{"compound": "YIn3Te6", "space_group": "P-1", "system": "(1-11)-oriented surface", "method": "ML-r2SCAN+rVV10", "specific surface energy [J m⁻²]": 0.35}